Estimates for ideal, clean interfaces

{"formula": "AgAlTe₂(110) [I4̄2d]/ScNiSb(110) [F4̄3m] stack", "xc": "surrogate r2SCAN+rVV10", "W_sep [J/m²]": 1.61}
{"formula": "Sr(101̄0) [P6₃/mmc]/TiB(001) [Pnma] stack", "xc": "surrogate r2SCAN+rVV10", "W_sep [J/m²]": 1.89}
{"formula": "BaSnO₃(100) [Pm3̄m]/LaP(100) [Fm3̄m] stack", "xc": "surrogate r2SCAN+rVV10", "W_sep [J/m²]": 2.76}
{"formula": "Be(0001)/Si₃N₄(0001) (α-silicon nitride structure) interface", "xc": "surrogate r2SCAN+rVV10", "remark": "this method failed its lab check", "W_sep [J/m²]": 2.07}
{"formula": "Co(100) [Fm3̄m]/V₂C(010) [Pbcn] stack", "xc": "surrogate r2SCAN+rVV10", "W_sep [J/m²]": 4.55}
{"formula": "SiO₂(110) [I4̄2d]/CsF(110) [Fm3̄m] stack", "xc": "surrogate r2SCAN+rVV10", "W_sep [J/m²]": 0.63}
{"formula": "NbIr(100) [P4/mmm]/ZrB₂(0001) [P6/mmm] stack", "xc": "surrogate r2SCAN+rVV10", "W_sep [J/m²]": 6.27}
{"formula": "Ni(111) on MoSi2(101) (molybdenum disilicide structure)", "xc": "surrogate r2SCAN+rVV10", "remark": "this method has passed no lab check, and failed one on pairs that react", "W_sep [J/m²]": 4.47}